Na2HfTe3 [C2/m] by ML-r²SCAN and r²SCAN+rVV10 -> low-frequency dielectric constant 18.8